Surrogate-model predictions

formula	theory	remark	work of separation [J/m^2]
Pm-3m TiRu(110)/Pmmn Cu$_{3}$Sn(001)	surrogate r2SCAN+rVV10	-	3.2
P-31m Ta2N(10-10) on Pnma Ni3B(001)	surrogate r2SCAN+rVV10	-	4.5
P2$_{1}$/m TaSe$_{3}$(10-2)/P4/mmm FePt(101)	surrogate r2SCAN+rVV10	-	1.5
Al(001)/YOF(0001)	surrogate r2SCAN+rVV10	this method failed a lab check: a work of adhesion's change between two substrates	0.3